## In5AgTe8 [F-43m]
ML-r²SCAN+rVV10 results
bulk modulus B: 46.6 GPa

## Ru3CrN4 [I-42m]
ML-r2SCAN results
bulk modulus B: 267 GPa

## ZnBeSiGeN4 [I-42m]
ML-LDA results
bulk modulus B: 222 GPa

## CaSc3As4Rh2 [Pc]
ML-r2SCAN results
bulk modulus B: 100 GPa

## Cu2Ni6Cr2H5 [P2]
ML-r2SCAN results
bulk modulus B: 176 GPa

## Zn2Li5Ge2 [P-3m1]
ML-r2SCAN results
bulk modulus B: 46.1 GPa

## BiIn16Te8P3 [I-4]
ML-r²SCAN+rVV10 results
bulk modulus B: 37.7 GPa

## Sc4Si2SbSe [P-6m2]
ML-r2SCAN results
bulk modulus B: 84 GPa

## Ag9Re2Fe3Hf6 [Pnnm]
ML-r2SCAN results
bulk modulus B: 134 GPa

## manganese monobromide [R-3m]
ML-r²SCAN+rVV10 results
bulk modulus B: 22.3 GPa

## Zn2Sr2GeSi [P-6m2]
ML-r2SCAN results
bulk modulus B: 53 GPa

## Pb12Sn14Th7Cs [Pnma]
ML-r2SCAN results
bulk modulus B: 47.6 GPa